amorphous Ga28As14Sb10Te48
functional: ML-r2SCAN+D3
remark: a learned potential made the glass
predicted E$_{gap}$ (excl. tail states): 1.23 eV

amorphous GaSbSe (atomic ratio Ga:Sb:Se = 12:16:72)
functional: ML-r2SCAN+D3
remark: a learned potential made the glass
predicted E$_{gap}$ (excl. tail states): 1.14 eV

amorphous Ge40As18Ga42
functional: ML-HSE06 hybrid DFT
remark: a learned potential made the glass
predicted E$_{gap}$ (excl. tail states): 1.77 eV

amorphous GaAsSeS (atomic ratio Ga:As:Se:S = 6:53:9:32)
functional: ML-HSE06 hybrid DFT
remark: a learned potential made the glass
predicted E$_{gap}$ (excl. tail states): 2.04 eV